Machine-learning estimates, not calculations

- zinc-blende GaAs (F-43m), Se on As's site next to interstitial N: estimated DFT-HSE06 binding energy Eb for Fermi energy at mid-gap (positive = bound) 0.66 eV
- GaN (gallium nitride) (P63mc, hexagonal), W diffusing interstitially, wurtzite, q=+1: ML-estimated DFT-r2SCAN migration barrier 1.13 eV
- diamond cubic silicon (Fd-3m, cubic), Co–Cu complex (Co_i–Cu_i): estimated DFT-HSE06 binding energy Eb for Co_i⁺ + Cu_i⁰ -> (Co_i-Cu_i)⁺ (positive = bound) 0.29 eV
- La2O3 (lanthanum oxide) (P-3m1, trigonal), diffusion of O-site Cl via O vacancies, hexagonal, q=+3: ML-DFT-HSE06 migration barrier 1.37 eV
- monoclinic hafnium oxide (P21/c, monoclinic), Al–K complex (Al_Hf–K_Hf): estimated DFT-HSE06 binding energy Eb for Al_Hf⁻ + K_Hf⁻ -> (Al_Hf-K_Hf)²⁻ (positive = bound) 1.69 eV
- c-indium oxide, C–Sr complex (C_In–Sr_In): ML-DFT-HSE06 (remark: shallow levels aren't counted) transition level ε(0/+) measured from the VBM 0.93 eV
- Si2N2O (Cmc21), Al on Si's site next to P on N's site: ML-estimated DFT-HSE06 binding energy Eb for Al_Si⁻ + P_N⁺ -> (Al_Si-P_N)⁰ (positive = bound) 1.09 eV
- ZrSiO4 (zirconium silicate) (I41/amd, tetragonal), La–Li complex (La_Si–Li_Zr): surrogate DFT-HSE06 binding energy Eb for neutral pair from neutral constituents (positive = bound) 2.79 eV
- SiC (silicon carbide) (F-43m, cubic), Ta diffusing interstitially, 3C, q=0: ML-DFT-r2SCAN migration barrier 1.56 eV
- 2H-molybdenum disulfide, Ga–N complex (Ga_S–N_S): ML-predicted DFT-HSE06 (remark: shallow levels aren't counted) transition level ε(-/0) measured from the VBM 0.91 eV
- monoclinic gallium oxide, Si–Sr complex (Si_Ga–Sr_Ga): ML-predicted DFT-HSE06 binding energy Eb for Fermi energy at the conduction band edge (positive = bound) 0.56 eV
- AlN (aluminum nitride) (P63mc, hexagonal), Ga diffusing interstitially, wurtzite, q=-1: surrogate DFT-r2SCAN migration barrier 1.31 eV
- cubic diamond (carbon), vacancy–Ni complex (V_C–Ni_i): ML-estimated DFT-HSE06 binding energy Eb for V_C⁰ + Ni_i⁺ -> (V_C-Ni_i)⁺ (positive = bound) 4.95 eV
- zinc-blende ZnSe (F-43m), F on Se's site next to a vacancy of Se: surrogate DFT-HSE06 binding energy Eb for F_Se⁺ + V_Se⁰ -> (F_Se-V_Se)⁺ (positive = bound) 0.46 eV
- rutile TiO2 (P42/mnm), N on O's site next to Sc on Ti's site: estimated DFT-HSE06 (remark: shallow levels aren't counted) transition level ε(2-/3+) measured from the VBM 1.64 eV
- zinc-blende Si0.5Ge0.5 (F-43m, cubic), As–Sc complex (As_Ge–Sc_Ge), an ordered alloy: ML-predicted DFT-HSE06 binding energy Eb for As_Ge⁺ + Sc_Ge⁻ -> (As_Ge-Sc_Ge)⁰ (positive = bound) 0.4 eV
- diamond-cubic germanium (Fd-3m, cubic), complex formed by the F interstitial and the vanadium interstitial: ML-estimated DFT-HSE06 binding energy Eb for neutral pair from neutral constituents (positive = bound) 1.43 eV
- ordered Hf0.5Zr0.5O2 (Pc, monoclinic), Mg–vacancy complex (Mg_Zr–V_Hf), an ordered alloy: estimated DFT-HSE06 binding energy Eb for Mg_Zr²⁻ + V_Hf²⁻ -> (Mg_Zr-V_Hf)⁴⁻ (positive = bound) -0.02 eV
- AlAs (aluminum arsenide) (F-43m, cubic), Ni diffusing interstitially, zinc-blende, q=+1: ML-DFT-r2SCAN migration barrier 0.31 eV
- monoclinic ZrO2 (P21/c), Y on Zr's site next to interstitial Cu: ML-DFT-HSE06 binding energy Eb for Fermi level at the host's own trapped hole's level (positive = bound) 0.37 eV
- zinc-blende ZnS, Ti–Li complex (Ti_Zn–Li_i): surrogate DFT-HSE06 (remark: shallow levels aren't counted) transition level ε(2+/3+) measured from the VBM 0.85 eV
- 2H-tungsten disulfide, N–Ni complex (N_i–Ni_i): ML-estimated DFT-HSE06 binding energy Eb for neutral pair from neutral constituents (positive = bound) 0.82 eV
- Cu2O (cuprous oxide) (Pn-3m, cubic), W–Zn complex (W_Cu–Zn_Cu): ML-estimated DFT-HSE06 binding energy Eb for W_Cu⁰ + Zn_Cu⁺ -> (W_Cu-Zn_Cu)⁺ (positive = bound) 0.23 eV
- alpha-quartz silica (P3221, trigonal), Sb–Zn complex (Sb_Si–Zn_Si): ML-predicted DFT-HSE06 binding energy Eb for Fermi energy at the conduction band edge (positive = bound) -1.17 eV
- hexagonal germanium dioxide, Be–vacancy complex (Be_Ge–V_O): estimated DFT-HSE06 binding energy Eb for neutral pair from neutral constituents (positive = bound) 3.85 eV
- Ir (iridium) (Fm-3m, cubic), diffusion of Ir-site O via Ir vacancies, fcc: surrogate DFT-r2SCAN migration barrier 1.7 eV
- h-boron nitride (P63/mmc, hexagonal), Y–H complex (Y_B–H_i): ML-estimated DFT-HSE06 binding energy Eb for neutral pair from neutral constituents (positive = bound) 1.83 eV
- rhombohedral lanthanum aluminate (R-3c, rhombohedral), N–Y complex (N_O–Y_Al): ML-predicted DFT-HSE06 (remark: shallow levels aren't counted) transition level ε(3+/4+) measured from the VBM 0.61 eV
- alpha-alumina, Lu–O complex (Lu_Al–O_i): ML-predicted DFT-HSE06 binding energy Eb for neutral pair from neutral constituents (positive = bound) 0.64 eV
- B4 zinc oxide, Li–Li complex (Li_i–Li_i): surrogate DFT-HSE06 binding energy Eb for Li_i⁺ + Li_i⁺ -> (Li_i-Li_i)²⁺ (positive = bound) -0.32 eV
- wurtzite BeO (P63mc), As on O's site next to a vacancy of O: ML-estimated DFT-HSE06 binding energy Eb for neutral pair from neutral constituents (positive = bound) 2.33 eV
- YF3 (yttrium fluoride) (Pnma, orthorhombic), Br diffusing interstitially, orthorhombic, q=-1: surrogate DFT-HSE06 migration barrier 0.75 eV